Crystal	Space group	Case	Method	Remark	Result
Pm-3m Ti3AlN(100) on Ibam SiSe2(010)	-	-	ML-r2SCAN+rVV10	this method failed a lab check	work of separation 1.56 J/m²
GaAs0.625Sb0.375/Cd0.1875Mg0.8125S0.125Se0.875 on InP(001)	-	-	ML-HSE06 + spin-orbit coupling	this method failed a lab check	electron barrier from the first layer into the second 0.37 eV
La12Sb3As4P3Se2	C2/m	(20-1) surface	ML-r2SCAN+rVV10	-	surface energy 0.82 J/m2
triclinic Sr3Cr2O8	No. 2	-	ML-r2SCAN+U	-	mean electron effective mass 7.8 m_e
In0.5625Al0.0625Ga0.375P/In0.0625Al0.4375Ga0.5As0.3125P0.6875 heterostructure, pseudomorphic on InP(001)	-	-	ML-HSE06 + spin-orbit coupling	this method failed a lab check	electron barrier from the first layer into the second 0.03 eV
Y5Ge3 on top of BAs(001)	-	-	ML-r2SCAN with HSE06 band edges	this method failed a lab check	electron barrier 1.05 eV
bilayer NbI2	-	-	ML-r2SCAN+rVV10	this method failed a lab check	work of separation 0.240 J/m²
hexagonal CdSe(0001)B on top of ε-GaSe(0001)	-	-	ML-r2SCAN+rVV10 with HSE06 band edges	-	valence offset (film less substrate) 0.08 eV
orthorhombic Gd9Zn	No. 62	-	ML-PBEsol	-	bulk modulus 39.0 GPa
P4H4N8	P21/c	-	ML-r²SCAN	-	shear modulus 39.3 GPa
tetragonal PaZr	No. 123	-	ML-r²SCAN	-	formation energy 0.10 eV/atom
Y3TaO7(010) on top of triclinic HfZrO4(001) [baddeleyite (001)]	-	-	ML-r2SCAN+rVV10 with HSE06 band edges	-	valence offset (film less substrate) 1.30 eV
Mg3ZnCdTeSe5	Aem2	at 300 K	ML-r²SCAN	-	isotopically pure lattice thermal conductivity 4.2 W/(m K)
Ba3P4(110) on top of TmNiSb(100)	-	-	ML-r2SCAN+rVV10	this method failed a lab check	work of separation 1.40 J/m²
tetragonal Pu4In7O21	No. 128	-	ML-r²SCAN	-	plasma frequency 0.51 eV
tetragonal Cs2In2SiSe6	No. 140	-	ML-r2SCAN+rVV10	-	predicted band gap 2.28 eV
amorphous Sc0.9Nb0.1O1.6/Si stack	-	-	ML-r2SCAN with hybrid band edges	a learned potential made the glass; this method failed a lab check	electron barrier 1.18 eV
H0.54N0.28Si0.13C0.05 glass (ρ = 2.217 g/cm³)	-	-	ML-r²SCAN	a learned potential made the glass	static dielectric constant 5.51
tetragonal Ba4GeTiO8	No. 127	-	ML-r²SCAN	-	bulk modulus 98 GPa
triclinic BiVS4(1-10) surface	No. 2	from the bulk band edges	ML-HSE06	-	ionization energy 6.43 eV
monoclinic RbSbS2(110) surface	No. 15	from the bulk band edges	ML-r2SCAN+rVV10	-	ionization energy 3.78 eV
CdS	P3221	interstitial Cd	ML-r2SCAN+rVV10 with HSE06 band edges	further charges may be stable	transition level above valence band (+1/0) 1.98 eV
monoclinic Ca5Si2As6	No. 15	-	ML-r²SCAN	-	mean lattice thermal conductivity with one isotope of each element at 300 K by the Boltzmann equation in r2SCAN 1.41 W/(m K)
amorphous Si74Hf26 oxide	-	-	ML-r2SCAN+rVV10	a learned potential made the glass	Young's modulus 71 GPa